Estimates, from a fitted model

Columns: ML-estimated formation enthalpy [eV/atom]; ML-estimated coefficient of thermal conductivity [W/(cm K)]; ML-estimated bulk modulus [GPa]; ML-estimated volume per atom [Å³]
Mo0.6W0.4 = -0.04, 1.3, 286, 15.63
Ag5Cr2ScS7 = -0.71, 0.0040, 65, 19.10
TmLiO2 = -3.3, 0.052, 108, 12.42
RbLa3ErReO10 = -3.2, 0.014, 105, 15.33
Pd0.9Sb0.1 = -0.21, 0.27, 172, 15.22
Tc3W (P63/mmc) = 0.01, 0.25, 295, 14.69
H3Zr5 = -0.43, 0.19, 108, 15.22
LuSI = -2.0, 0.023, 25.4, 31.5
In3Cs2Br11 = -1.3, 0.0047, 10.0, 37.1
MnH4NO4 = -0.9, 0.015, 25.2, 9.44
Mg2Ca7Li3As7 = -1.1, 0.026, 47.1, 23.4
Mg3Sb2F12 = -3.1, 0.019, 39.3, 13.63
CsIF4 = -2.0, 0.0060, 14.3, 21.3
Ni0.6365Rh0.0335Te2 = -0.19, 0.15, 55, 24.3
Y6SeO12 = -3.4, 0.037, 157, 13.22
Tb4Ba3Br6O24 = -1.6, 0.013, 48.5, 16.30
BiSnBr5 = -0.74, 0.0039, 12.6, 35.2
AlTe (P63/mmc) = -0.53, 0.12, 29.6, 27.8
AgMnNi2 = -0.05, 0.63, 126, 13.30
MgMoH6O7 = -1.5, 0.017, 32.6, 10.26
Co2O3 = -1.3, 0.17, 236, 8.95
Hf2N2Se = -1.9, 0.09, 168, 14.96
Ga2O = -1.1, 0.18, 64, 15.35
Ca3O4 = -2.9, 0.063, 108, 13.71